Note: every value here is a machine-learned estimate of the named method's result; none was calculated or measured. Some random noise has been added.

The entry for a single O interstitial at the plane of contact between HfSn (relaxed from COD 2310242) and SiGe(110) (remark: an idealized interface) records the surrogate r2SCAN interface segregation energy (referenced to the dopant inside the semiconductor, negative if the best interface site attracts it) as -1.65 eV.
At the surrogate r2SCAN level, the interfacial segregation energy (energy at the preferred interface site, taking the semiconductor interior as zero) for Mg on a host lattice site at the boundary between Si(110) and a film of PtGe2 (remark: an idealized interface) is -3.3 eV.
The interfacial dopant segregation energy for the Ta interstitial at an interface site in the amorphous SiO1.22N0.52/Si(001) stack (remark: an idealized interface; a learned potential made the glass), according to surrogate r2SCAN, is -0.3 eV.
What does surrogate r2SCAN give for the segregation energy (minimum dopant energy over interface sites minus its energy within the semiconductor) of As on the Ge sublattice at the interface of Ge(110) with an overlayer of La (remark: an idealized interface)? about -1.2 eV.
For the Au_i defect at the interface of amorphous Y2Zr2O7 on Si3Ge(001) (remark: an idealized interface; a learned potential made the glass), we find the surrogate r2SCAN solute segregation energy (energy with the dopant at its preferred interface site less that with it in the semiconductor) to be -2.0 eV.
Method: surrogate r2SCAN; property: segregation energy (negative when the best interface site is more stable than a site inside the semiconductor); structure: one N atom in an interstitial position in the interfacial region of Ni3Si (Cu3Au type)/Ge(111) (remark: an idealized interface); value: -1.7 eV.
Within the surrogate r2SCAN approximation, the segregation energy for substitutional As on the Si site sitting between the Lu3Si5 (AlB2 type with ordered vacancies) film and the Si(111) surface (remark: an idealized interface) takes the value -1.0 eV.
The surrogate r2SCAN best-site segregation energy for the Li interstitial at the interface of HfIr3 on Si(111) (remark: an idealized interface) is -0.52 eV.
In surrogate r2SCAN, the segregation energy associated with a single Zn interstitial at the interface of SiGe(001) with an overlayer of Pt2Si (remark: an idealized interface) is -1.8 eV.
With exchange and correlation described by surrogate r2SCAN, the segregation energy (minimum dopant energy over interface sites minus its energy within the semiconductor) for an interstitial B atom located at the Ge(110)/GdSi boundary (remark: an idealized interface) is about -3.6 eV.
[surrogate r2SCAN] The solute segregation energy (energy with the dopant at its preferred interface site less that with it in the semiconductor) for the S interstitial at the interface of Re2P on Si(001) (remark: an idealized interface) is -2.38 eV.
